Machine-learning estimates, not calculations

The interstitial Pd atom with charge +1 in monoclinic ZrO2 was studied in estimated HSE06, where its migration barrier equals 2.74 eV.
Within surrogate hybrid DFT (HSE06), interstitial vanadium diffusion in hexagonal lanthanum oxide (charge state +1) is found to have a migration barrier of 1.32 eV.
Bi hopping via vacancies in NiSi2 (space group Fm-3m) (fluorite-type, on Si's site, paired with a vacancy of Si) was studied in estimated r2SCAN, where its long-range migration barrier equals 1.95 eV.
S_Te–V_Te pair in the -2 charge state in ZnTe (space group F-43m) (zinc-blende) was studied in ML-estimated r2SCAN, where its energy barrier for diffusion (excluding formation) equals 2.17 eV.
Ni migration by the interstitial mechanism in SrTiO3 (space group I4/mcm) (tetragonal, charge +4) was studied in ML-r2SCAN, where its migration barrier equals 2.21 eV.
Within ML-predicted r2SCAN, Mo_Ag–V_Ag pair in fcc Ag is found to have an activation energy for migration of 0.72 eV.
Interstitially diffusing C with charge -2 in germanium was studied in surrogate HSE06, where its hopping barrier for long-range diffusion equals 0.71 eV.
Mo(i) [+4] in GaN (space group P63mc) (wurtzite) was studied in estimated r2SCAN, where its migration barrier equals 1.66 eV.
Sn_i [+2] in θ-Al2O3 was studied in ML-predicted r2SCAN, where its rate-limiting migration barrier equals 1.12 eV.
Mobile interstitial H carrying total charge -1 in quartz-type GeO2 was studied in estimated r2SCAN, where its hopping barrier for long-range diffusion equals 0.63 eV.
W(i)(+2) in SiC (3C) was studied in estimated HSE06, where its activation energy for migration equals 2.19 eV.
Within ML-estimated r2SCAN, the +2 state of Te(O) diffusing via V(O) in Ga2O3 (space group C2/m) (β-phase) is found to have a diffusion barrier of 3.06 eV.
Substitutional Nb on the Y sublattice diffusing with a Y vacancy, q = -3 in Y2O3 (bixbyite) was studied in surrogate r2SCAN, where its energy barrier for diffusion (excluding formation) equals 2.95 eV.
Within ML-estimated r2SCAN, Be in interstitial configuration in the +2 charge state in Cu2O (cuprite) is found to have an energy barrier for diffusion (excluding formation) of 0.59 eV.
Ti(i)(+4) in YOF (space group R-3m) (rhombohedral) was studied in ML-HSE06, where its long-range migration barrier equals 1.93 eV.
Ta migration by the interstitial mechanism in CdTe (space group F-43m) (zinc-blende, charge +1) was studied in ML-predicted HSE06, where its migration barrier equals 1.09 eV.
Within surrogate r2SCAN, the Ar interstitial in charge state 0 in InGaZnO4 (space group P2/m) (ordered crystalline) is found to have an activation energy for migration of 0.99 eV.
The 0 state of Nb on interstitial sites in silicon was studied in surrogate r2SCAN, where its kinetic barrier to long-range diffusion equals 2.3 eV.
Within ML-r2SCAN, mobile interstitial Br, q = +1 in SiO2 (space group P3221) (α-quartz) is found to have a migration barrier of 0.55 eV.
Within ML-predicted r2SCAN, Si interstitial with charge -2 in BAs (zinc-blende) is found to have an energy barrier for diffusion (excluding formation) of 1.55 eV.
Within surrogate r2SCAN, Pd(i)^0 in GaAs (space group F-43m) (zinc-blende) is found to have a diffusion barrier of 0.36 eV.
The Cr_N–V_N complex in TaN (WC-type) was studied in ML-estimated r2SCAN, where its kinetic barrier to long-range diffusion equals 4.7 eV.